compound & symmetry & theory & elastic constant C$_{44}$ [GPa] \\
\hline
barium calcium ruthenium oxide BaCaRu$_7$O$_{18}$ & P-1 & ML-DFT (r2SCAN) & 71.8 \\
hafnium magnesium mercury antimonide Hf$_5$Mg$_{15}$Hg$_3$Sb & Ima2 & ML-DFT (r2SCAN) & 34.3 \\
Yb-Pd compound YbPd$_3$ & P6$_3$/mmc & ML-DFT (r2SCAN) & 40.2 \\
ordered Nb$_{0.2}$Ta$_{0.8}$Mn & P4/mmm & ML-DFT (r2SCAN) & 96.9 \\